Students should remember that intermetallic NpPd2 has an ML-estimated enthalpy of formation from the elements of -0.68 eV/atom.